H-terminated diamond (111) with a Ni2Ga3 overlayer by ML-r2SCAN with HSE06 band edges (remark: this method failed a lab check) → Schottky barrier Φn 4.82 eV
monoclinic CuY4PSe2 (P2/m, No. 10) by ML-r2SCAN → K0 76 GPa
tetragonal RhTi4N2 (P4/mmm, No. 123) by ML-r2SCAN → shear elastic modulus 109 GPa
orthorhombic In6Zn6Sc5Mg5Ce2 (Cmmm, No. 65) by ML-r2SCAN → estimated energy band gap 0.00 eV
a-SiO2/a-HfO2 (oxide layer: 75% Li + 25% Ti) by ML-r2SCAN (remark: a learned potential made the glass; this method failed a lab check; the HfO2 is largely crystalline) → gate threshold voltage shift -0.780 V
amorphous Zr55Ti34La11 oxide by ML-r2SCAN+rVV10 (remark: a learned potential made the glass) → mass per unit volume 5.13 g cm⁻³
amorphous Y0.9N0.1O1.6 on GaN by ML-r2SCAN with hybrid band edges (remark: a learned potential made the glass; this method failed a lab check) → conduction band step from GaN to Y0.9N0.1O1.6 1.47 eV
a-Si–As–Se–S (8 at.% Si, 35 at.% As, 42 at.% Se and 15 at.% S) by ML-r2SCAN+D3 (remark: a learned potential made the glass) → energy of formation per atom -0.13 eV/atom